Predictions of a model fitted to DFT for materials that may not exist (not calculations)

ML-r2SCAN gives a (10-10)-oriented trigonal Ir4FeHf surface in P-3m1 a work function of 4.6 eV.

ML-PBEsol predicts that a (1 1 0)-oriented cubic iron diboride surface in P213 has a work function of 5.3 eV.

ML-r2SCAN predicts that a (20-23)-oriented hexagonal scandium trialuminide surface in P63/mmc has a work function of 4.1 eV.

ML-r2SCAN+rVV10 gives a (1 1 1)-oriented cubic ZnLi2B3 surface in Im-3m a work function of 3.4 eV.

ML-r2SCAN+rVV10 gives the (10-11) surface of Tb2Co2I in P63/mmc a work function of 3.3 eV.

ML-r2SCAN+rVV10 predicts that the (0001) surface of La2In2Te5 in P-3m1 has a work function of 5.3 eV.

ML-r2SCAN gives a (1 0 5)-oriented tetragonal WGaP2 surface in P4mm a work function of 4.7 eV.

ML-r2SCAN gives a (1 0 1)-oriented orthorhombic NbZr4Si4 surface in Pnma a work function of 3.8 eV.